Estimates from a network trained on simulations for materials that may not exist (not calculations)

Calculations on the InSnMoO₆(110) surface (space group P4₂nm, no. 102) (from the bulk band edges) with ML-r2SCAN yield an ionization potential (IP) of 6.74 eV.
With ML-HSE06, we obtain for Bi₂₄Se₃₃(PSe₄)₂ (space group P222, no. 16) a predicted VBM–CBM gap of 1.13 eV.
With an ML model of a learned potential, we obtain for amorphous Ta45Si37Y18 oxynitride with 36% N a specific mass of 5.83 g cm⁻³.
Calculations on amorphous As₈Si₇Se₇₁Te₁₄ with an ML model of a learned potential yield a specific mass of 4.22 g cm⁻³.
Calculations on the amorphous Hf₂Y₂O₇/single-layer WSe₂ heterojunction with ML-r2SCAN with hybrid band edges (remark: a learned potential made the glass; this method failed a lab check) yield a conduction band offset (CBO, the insulator relative to the semiconductor) of 2.30 eV.
Calculations on the (100) surface of C7H14Cl2O3 (space group Pmn21) (from the bulk band edges) with ML-HSE06 yield an ionization potential (IP) of 6.97 eV.
Calculations on amorphous 21.4In₂O₃-40.3SnO₂-34GeO₂-4.4Al₂O₃ (mol%) with ML-r2SCAN with HSE06's shift (remark: a learned potential made the glass; this method failed a lab check) yield a predicted E_Tauc of 2.62 eV.
Calculations on the interface of Al₀.₂₅In₀.₇₅As with Cd₀.₆₈₇₅Hg₀.₃₁₂₅Te on a (110) CdTe substrate with ML-HSE06 with spin–orbit coupling (remark: this method failed a lab check) yield a ΔEv (first layer relative to the second layer) of 0.10 eV.
With ML-r2SCAN, we obtain for HfPt9Ga2 (space group P4/mmm) a G of 85 GPa.
With ML-HSE06 with spin–orbit coupling, we obtain for the interface of Cd₀.₆₈₇₅Zn₀.₃₁₂₅Se with MgS₀.₂₅Se₀.₄₃₇₅Te₀.₃₁₂₅ on a (110) InP substrate (remark: this method failed a lab check) a ΔEc (second layer relative to the first layer) of 1.13 eV.
Calculations on single-layer WSi₂N₄ on an Ag(111) electrode with ML-r2SCAN+rVV10 with HSE06 band edges (remark: this method failed a lab check) yield an n-type SBH of 0.67 eV.
With ML-HSE06 with spin–orbit coupling, we obtain for the interface of In₀.₁₂₅Al₀.₀₆₂₅Ga₀.₈₁₂₅Sb with Al₀.₁₈₇₅In₀.₈₁₂₅Sb on a (110) AlSb substrate (remark: this method failed a lab check) a ΔEv (first layer relative to the second layer) of -0.19 eV.
With ML-HSE06, we obtain for sulfur incorporated on the phosphorus sublattice in IrPTe (space group Pbca, no. 61) (remark: further charges may be stable) a (0/1-) CTL above the VBM of 1.53 eV.
Calculations on amorphous 71.8SiO₂-28.2Al₂O₃ (mol%) with ML-r2SCAN with HSE06's shift (remark: a learned potential made the glass; this method failed a lab check) yield a predicted E_Tauc of 6.37 eV.
Calculations on Cr₂TiTeO₈ (space group Cmmm, no. 65) (300 K) with ML-r2SCAN+U yield a κ_lat without phonon-isotope scattering of 27.1 W m⁻¹ K⁻¹.
With ML-r2SCAN, we obtain for Nb₆Mo₅Ge (space group Immm, no. 71) a Drude plasma energy ħΩ_p of 3.91 eV.
Calculations on Pnnm FeSe2(101) on P3121 GaPO4(10-12), fit 2 with ML-r2SCAN+rVV10 (remark: this method failed a lab check) yield an interface separation energy of 0.99 J/m^2.
Calculations on Li2Y4Al2O11 (space group Pm) with ML-r2SCAN (remark: without LO-TO splitting) yield a maximum zone-center phonon frequency (no LO-TO splitting) of 898 cm-1.
Calculations on amorphous Sb₂₂Si₆Te₃₅Se₃₇ with an ML model of a learned potential yield a specific mass of 5.13 g cm⁻³.
With ML-r2SCAN+rVV10 with HSE06 band edges, we obtain for single-layer WSi₂N₄ on a Sb(011̄2) electrode (remark: this method failed a lab check) an n-type SBH of 1.11 eV.
With ML-HSE06, we obtain for tungsten incorporated on the tantalum sublattice in fergusonite terbium tantalate (remark: further charges may be stable; 4f levels left out) a (1+/0) CTL above the VBM of 3.80 eV.
Calculations on AgNbO3/K0.5Ag0.5Ta0.75Sb0.25O3 on Ba0.5Pb0.5TiO3(001) with an ML model of a dielectric-dependent hybrid with spin–orbit coupling (remark: this method failed a lab check) yield a ΔEv (first layer relative to the second layer) of 0.80 eV.
Calculations on NiAu₅Zn₆ (space group Immm, no. 71) with ML-r2SCAN yield a bulk modulus B0 of 141 GPa.
With ML-r2SCAN+rVV10 with HSE06 band edges, we obtain for triclinic HfZrO₄(001) [baddeleyite (001)] deposited on CaS(100) a ΔEv (film relative to the substrate) of -1.83 eV.
Calculations on the interface of AlAs with Ga₀.₃₇₅In₀.₆₂₅P on a (110) GaAs₀.₅P₀.₅ substrate with ML-HSE06 with spin–orbit coupling (remark: this method failed a lab check) yield a ΔEv (first layer relative to the second layer) of -0.15 eV.
With ML-r2SCAN, we obtain for Sc3Sb2Se (space group P63/mmc) a ρ(300 K) of 32.7 μΩ·cm.
With ML-r2SCAN, we obtain for Sr₂CdS₃ (space group P2/m, no. 10) a hole effective mass mp* of 1.14 m_e.
Calculations on the Nb₃Fe₈Sn₇Rh(111̄) surface (space group Cm, no. 8) with ML-r2SCAN yield a vacuum work function of 4.35 eV.
With ML-r2SCAN with HSE06 band edges, we obtain for the H-terminated diamond(111)–Zr₃In interface (remark: this method failed a lab check) an n-type SBH of 4.63 eV.
Calculations on Sr₂Rh₃CuBi₄ (space group P4̄m2, no. 115) with ML-r2SCAN yield a ρ(300 K) of 44.5 μΩ·cm.
With ML-RPBE, we obtain for the CoPt₂(013) surface (space group Immm, no. 71) a RPBE-calculated carbon adsorption energy ΔE_C* of 2.37 eV.
With ML-r2SCAN, we obtain for PtCu₆Zn₂ (space group Cmme, no. 67) a heat of formation of -0.14 eV/atom.